Estimated by a model fitted to DFT

surrogate r²SCAN+rVV10 gives Fm-3m Cu(100) on P41212 SiO2(001) (remark: this method failed a lab check: work of separation) a work of separation of 1.64 J/m².

surrogate r²SCAN+rVV10 predicts that Fm-3m VH2(110) on P42/mnm CoF2(110) (remark: this method failed a lab check: work of separation) has a work of separation of 1.43 J/m².

surrogate r²SCAN+rVV10 gives a film of YMg(100) on barium stannate (100) (remark: this method failed a lab check: work of separation) a work of separation of 4.14 J/m².

surrogate r²SCAN+rVV10 predicts that Fm-3m ScSe(100) on Ibam SiSe2(010) (remark: this method failed a lab check: work of separation) has a work of separation of 0.37 J/m².